Values estimated by a neural network for known or invented materials (not simulated directly).

We ran ML-r²SCANh on Mg7Zn16SnS24 (Pm) and found that its formation energy is -1.16 eV per atom. We ran ML-r²SCAN on Sr$_{2}$RuO$_{5}$ (P2$_{1}$/c) and found that its formation energy is -2.15 eV per atom. When NaMg$_{23}$ON$_{7}$F$_{24}$ (P4mm) is calculated with ML-r²SCAN+rVV10, the formation energy is -2.97 eV per atom. We ran ML-r²SCAN on YPd5Tl (Cmmm) and found that its formation energy is -0.57 eV per atom. When Cs$_{3}$ZnBr$_{5}$ (I222) is calculated with ML-r²SCAN, the formation energy is -1.74 eV per atom. When Ca$_{7}$CuHg$_{8}$F$_{32}$ (P4/mmm) is calculated with ML-r²SCAN+rVV10, the formation energy is -2.81 eV per atom. When Y4Ta2TePS6 (P2/c) is calculated with ML-r²SCAN+rVV10, the formation energy is -1.81 eV per atom. We ran ML-r²SCAN on LaMgCu$_{4}$Al$_{2}$ (R$\bar{3}$m) and found that its formation energy is -0.25 eV per atom. When Zr$_{3}$Sr$_{2}$ (I4/mmm) is calculated with ML-r²SCAN, the formation energy is 0.15 eV per atom. When Sr$_{3}$IrZn$_{2}$ (Pnma) is calculated with ML-r²SCAN, the formation energy is -0.28 eV per atom. When CsSbF$_{6}$ (R$\bar{3}$m) is calculated with ML-r²SCAN, the formation energy is -2.80 eV per atom. We ran ML-r²SCAN+rVV10 on K$_{4}$GeSe$_{4}$ (Cm) and found that its formation energy is -1.17 eV per atom. When GaAlSnSe (P63mc) is calculated with ML-r²SCAN+D4, the formation energy is -0.32 eV per atom. We ran ML-r²SCAN on Rb$_{2}$BaZn$_{2}$ (C2/c) and found that its formation energy is -0.01 eV per atom. We ran ML-r²SCAN on La2Be4Si3Ge (P-4m2) and found that its formation energy is -0.45 eV per atom. We ran ML-r²SCAN on Y$_{2}$RhPt$_{3}$In$_{2}$ (P3m1) and found that its formation energy is -0.99 eV per atom. When GdAl (Pbcm) is calculated with ML-r²SCAN, the formation energy is -0.46 eV per atom. When Ac$_{2}$Ge$_{2}$O$_{7}$ (P$\bar{1}$) is calculated with ML-r²SCAN, the formation energy is -2.81 eV per atom. When Zr$_{2}$MnIr$_{3}$Si$_{4}$ (P$\bar{4}$m2) is calculated with ML-r²SCAN, the formation energy is -0.92 eV per atom. When MnInGaS4 (P3m1) is calculated with ML-r²SCAN+U, the formation energy is -0.86 eV per atom. We ran ML-r²SCAN on Na$_{2}$Hf$_{4}$Zn$_{4}$Fe$_{3}$S$_{16}$ (I4$_{1}$md) and found that its formation energy is -1.24 eV per atom. We ran ML-r²SCAN on YMg$_{7}$Ag$_{5}$ (Imm2) and found that its formation energy is -0.17 eV per atom. We ran ML-r²SCAN+rVV10 on PbSn2GeTe4 (Pm) and found that its formation energy is -0.24 eV per atom. We ran ML-r²SCAN on Mn12N5 (P-31m) and found that its formation energy is -0.39 eV per atom.